Calculated results with some random noise added

* baddeleyite-type hafnium(IV) oxide, (H_i + W_Hf) complex: approximate HSE06 (remark: some electrons of W_Hf–H_i(-2) may be the host's own; some electrons of W_Hf–H_i(-3) may be the host's own) (3-/2-) thermodynamic transition level above the valence band edge 4.39 eV
* β-gallium sesquioxide, (S_O + Hf_Ga) complex: approximate HSE06 binding energy of the complex for Hf_Ga⁺ + S_O²⁺ → (Hf_Ga-S_O)³⁺ (isolated defects minus complex) -1.22 eV